1. Li7TlP8S24 (space group P21/m): ML-HSE06 hybrid DFT high-frequency dielectric constant 4.45
2. monoclinic intermetallic GdZnIn2 (space group C2/m): ML-r2SCAN meta-GGA E_form -0.43 eV per atom
3. cubic intermetallic ScAgSn (space group F-43m), (111) slab: ML-RPBE ΔE_CH3* (RPBE) 0.36 eV
4. rhombohedral Li2PaSbO6 (space group R-3): ML-r2SCAN meta-GGA static dielectric constant κ 17.2
5. monoclinic Rb2MgPd2O6 (rubidium magnesium palladium oxide) (space group C2/m): ML-r2SCAN meta-GGA valence-band hole effective mass 3.9 m_0
6. tetragonal intermetallic Ti11Al7Cu4Au4 (space group I4/mmm): ML-r2SCAN meta-GGA E_form -0.43 eV per atom
7. Fm-3m SrCl2(111) on Fm-3m PrH2(111), fit 3: ML-r2SCAN+rVV10 (remark: this method failed a lab check) work of separation 0.63 J m-2
8. Bi4Al2S9 (space group P-3c1), S on Bi's site, in the growth that favours it most: ML-r2SCAN+rVV10 with HSE06 band edges (remark: further charges may be stable) formation energy ΔE_f with the Fermi level at the center of the bandgap 0.74 eV